Estimated by a model fitted to DFT

[ML-estimated DFT-HSE06] wurtzite BeO (space group P63mc), interstitial Li next to interstitial vanadium (V, which isn't a vacancy): binding energy of the complex (neutral defects, positive if bound) = 2.77 eV
[estimated HSE06] 4H-SiC, Al on Si's site next to Cd on C's site: pair binding energy (Al_Si(-1) + Cd_C(-1) → Al_Si–Cd_C(-2)) = -0.28 eV